Surrogate-model predictions

When a complex of W in place of one Mo atom and an extra, interstitial Na atom in bulk 2H-MoS2 is calculated with surrogate HSE06, the complex binding energy for total charge +1 is -0.1 eV.
When a vacancy of Al next to interstitial C in θ-Al2O3 is calculated with ML-estimated HSE06, the pair binding energy at total charge -3 is 0.99 eV.
When one Si atom in place of a host Ga atom next to substitutional Mo on the Ga site in β-Ga2O3 is calculated with ML-estimated HSE06, the binding energy (positive if they attract) (Mo_Ga(0) + Si_Ga(+1) → Mo_Ga–Si_Ga(+1)) is 0 eV.
When a complex of Ag replacing a Ga atom and an extra, interstitial Be atom in hexagonal GaN is calculated with ML-HSE06, the binding energy for E_F pinned at the conduction band's bottom is 2.86 eV.
When a complex of substitutional magnesium on the silicon sublattice and a hydrogen interstitial in hafnon (HfSiO4) is calculated with ML-HSE06, the complex binding energy with E_F at the valence band's top is 0.47 eV.
When the 1NN complex of C substituting for Hf with substitutional Be on the Hf site in polar orthorhombic HfO2 is calculated with ML-predicted HSE06, the E_B (neutral) is 1.62 eV.
We ran estimated HSE06 on the nearest-neighbour configuration of the Fe_Si substitutional defect and the In_Si substitutional defect in beta-Si3N4 in P63/m and found that its binding energy (attraction positive) for Fe_Si(0) + In_Si(0) → Fe_Si–In_Si(0) is 0.72 eV.
We ran ML-predicted HSE06 on a complex of an Ag_Si substitution and an extra, interstitial Co atom in c-Si and found that its binding energy (positive if they attract) (Ag_Si(-1) + Co_i(+1) → Ag_Si–Co_i(0)) is 1.1 eV.
We ran ML-predicted HSE06 on the first-neighbour pair formed by the Ti-on-Zr substitution and the Y_Hf substitutional defect in HfZrO4 in Pc (an ordered alloy) and found that its pair binding energy for a Fermi level at mid-gap is 0.13 eV.
When a complex of C on the O sublattice and a single N atom replacing O at nearest-neighbour separation in hexagonal La2O3 in P-3m1 is calculated with surrogate HSE06, the energy released by the reaction C_O(+2) + N_O(-1) → C_O–N_O(+1) is 2.04 eV.
We ran estimated HSE06 on the S_N-Na_i pair in wurtzite AlN in P63mc and found that its neutral binding energy is 1.02 eV.
We ran estimated HSE06 on Sn substituting for C in the first coordination shell of an interstitial Cl atom in C in Fd-3m and found that its binding energy with the Fermi level at mid-gap is 0.47 eV.